| Compound | Space group | Functional | Debye temperature θ$_{D}$ from the average phonon frequency [K] |
|---|---|---|---|
| BaNaLi3Ca3Si2Te2 | Pmc21 | ML-DFT (r2SCAN) | 345 |
| RhMgB$_{4}$ | Cmmm, no. 65 | ML-DFT (r2SCAN) | 924 |